Values estimated by a neural network for materials that may not exist

compound, symmetry, case, theory, remark, result
P2/c YTaO4(001) on R-3m CuCrO2(1-102), -, -, ML-r2SCAN+rVV10 with HSE06 band edges, -, band offset VBM(YTaO4) − VBM(CuCrO2) -2.6 eV
GaO8S2Tl, P-3m1, -, ML-r²SCAN, -, valence-band hole effective mass 4 m_e
crystalline Pt3Os/a-ZrO2 interface, -, -, ML-r²SCAN, a learned potential made the glass; this method failed a lab check, "effective gate work function φm,eff 5.0 eV"
CuIr5Y6, Cmmm, (021) face, ML-r²SCAN, -, work function φ 3.0 eV
Co2NiO5Y, P1, -, ML-HSE06, -, predicted band gap 1.6 eV
N4OSiThY2, I4/mmm, temperature: 300, ML-r²SCAN, -, "isotropic average of the lattice thermal conductivity tensor at 300 K without isotopic disorder (phonon Boltzmann equation, r2SCAN meta-GGA) 4 W/m-K"
F2Hg3Se2, I213, "(211) face, from the bulk band edges", ML-r²SCAN, -, valence band maximum below the vacuum level 6.6 eV
amorphous 86.5SnO2·9.4MgO·4.2P2O5, -, -, ML-r²SCAN, a learned potential made the glass, static dielectric constant 14
Hf5Ge3/AlGaAs2 (110) metal-semiconductor junction, -, -, ML-r²SCAN, -, specific interfacial energy 0.6 J/m2
amorphous 26.6Ta2O5·31.6GeO2·21.5HfO2·20.3TiO2, -, -, ML-r2SCAN+rVV10, a learned potential made the glass, Young's modulus of elasticity 90 GPa
Sr3CaSc8Ti4S24, P-1, at 300 K, ML-r²SCAN, -, lattice thermal conductivity κl in the absence of isotopic disorder 1.6 W/m-K
O5Pb2Zr, P21/c, -, ML-r²SCAN, -, static εr 33